Output of a DFT surrogate (not simulated directly):

With ML-DFT-r2SCAN, we obtain for BiZn intermetallic [P2_13] a N(EF) of 0.36 per eV per atom. Calculations on RuAl(110) on TaSi2(10−11) (C40 structure) with ML-r²SCAN+rVV10 (remark: this method failed a lab check) yield an angle of contact of 64 deg. Calculations on Ho5In5Cu3Ni2 intermetallic [C2/m] with ML-DFT-r2SCAN yield an ε2^inter(2 eV) of 18. Calculations on Y7LuTi4Ag8S24 [P-1] (at 300 K) with ML-DFT-r2SCAN yield a specific-heat-weighted anharmonic phonon linewidth in percent of frequency of 7.1. With ML-DFT-r2SCAN, we obtain for lutetium niobium oxide (Lu2Nb2O7) [Fd-3m] a CIE L* of 44. Calculations on thulium zirconium sulfide (Tm2ZrS5) [Pnma] with ML-DFT-r2SCAN yield a phonon contribution to the static permittivity of 10. With ML-DFT-r2SCAN, we obtain for lithium magnesium aluminum phosphide (LiMgAl3P4) [Pmn2_1] a maximum longitudinal piezoelectric coefficient d33* of 2 pC/N. With ML-r²SCAN+U, we obtain for magnesium rhodium oxide (MgRh2O4) [I4_1md] a total magnetic moment per atom of 0.00 μB/atom.